Estimates for ideal, clean interfaces

bcc V (110) deposited on trigonal Ni₂In₃ (101̄0) by ML-r2SCAN+rVV10 => work of separation W_sep 3.64 J m⁻²
Fm-3m Al(111) on Fm-3m InTe(100) by ML-r2SCAN+rVV10 => work of separation W_sep 0.81 J m⁻²
fcc Cu (100) deposited on WC-type MoP (101̄0) by ML-r2SCAN+rVV10 => work of separation W_sep 3.04 J m⁻²
Pnma PtSi(100) on P-3m1 CaMg2N2(0001) by ML-r2SCAN+rVV10 (remark: this method failed a lab check: work of separation) => work of separation W_sep 2.81 J m⁻²
trigonal ThCu₂P₂ (0001) deposited on orthorhombic Ba₂ZnBi₂ (110) by ML-r2SCAN+rVV10 => work of separation W_sep 0.75 J m⁻²
α-B₆O (011̄2) deposited on cubic BeSe (100) by ML-r2SCAN+rVV10 => work of separation W_sep 2.89 J m⁻²
bcc Ta (110) deposited on tetragonal Pb₂ZrTiO₆ (100) [perovskite (110)] by ML-r2SCAN+rVV10 (remark: this method failed a lab check: work of separation) => work of separation W_sep 2.91 J m⁻²
cubic Fe (111) deposited on hexagonal Ta₂GaC (0001) by ML-r2SCAN+rVV10 => work of separation W_sep 4.58 J m⁻²
cubic LaZn (100) deposited on bcc K (110) by ML-r2SCAN+rVV10 => work of separation W_sep 0.73 J m⁻²
cubic TiIr₃ (100) deposited on fcc Al (110) by ML-r2SCAN+rVV10 => work of separation W_sep 5.72 J m⁻²
KCl (110) (rock salt type)–Cd (0001) interface by ML-r2SCAN+rVV10 (remark: this method failed a lab check: a work of adhesion's change between two substrates) => work of separation W_sep 0.37 J m⁻²
AlB2-type YSi₂ (112̄0) deposited on MAX-phase Ti₂AlN (0001) by ML-r2SCAN+rVV10 => work of separation W_sep 3.3 J m⁻²
tetragonal NbAs (001) deposited on rhombohedral GeTe (112̄0) by ML-r2SCAN+rVV10 (remark: this method failed a lab check: work of separation) => work of separation W_sep 2.89 J m⁻²
hexagonal Ti₂AlC (0001) deposited on tetragonal Ba₂ZnN₂ (001) by ML-r2SCAN+rVV10 (remark: this method failed a lab check: work of separation) => work of separation W_sep 1.06 J m⁻²
I4/mcm Mo5Ge3(100) on R-3m MgCN2(01-12) by ML-r2SCAN+rVV10 (remark: this method failed a lab check: work of separation) => work of separation W_sep 0.85 J m⁻²
orthorhombic Cr₃C₂ (001) deposited on γ′-Cu₃Al (021) by ML-r2SCAN+rVV10 => work of separation W_sep 3.72 J m⁻²
P6222 TaGe2(0001) on Pm-3m Ni3Si(100) by ML-r2SCAN+rVV10 => work of separation W_sep 4.62 J m⁻²
fcc Al (100) deposited on orthorhombic IrGe (011) by ML-r2SCAN+rVV10 => work of separation W_sep 2.5 J m⁻²
cubic MgAl₂O₄ (100) deposited on orthorhombic SiSe₂ (110) by ML-r2SCAN+rVV10 => work of separation W_sep 0.39 J m⁻²
C15 ScNi₂ (111) deposited on rhombohedral ScCl₃ (0001) by ML-r2SCAN+rVV10 (remark: this method failed a lab check: work of separation) => work of separation W_sep 0.71 J m⁻²
tetragonal Hf₂Si (101) deposited on orthorhombic InGaN₂ (010) [wurtzite (10-10)] by ML-r2SCAN+rVV10 (remark: this method failed a lab check: work of separation) => work of separation W_sep 2.67 J m⁻²
tetragonal TiAl₃ (112) deposited on tetragonal InBi (102) by ML-r2SCAN+rVV10 => work of separation W_sep 1.16 J m⁻²
L12 HfIr₃ (110) deposited on orthorhombic Sb₂Se₃ (101) by ML-r2SCAN+rVV10 (remark: this method failed a lab check: work of separation) => work of separation W_sep 2.79 J m⁻²
cubic Na₂Se (111) deposited on orthorhombic ThS₂ (001) by ML-r2SCAN+rVV10 => work of separation W_sep 0.63 J m⁻²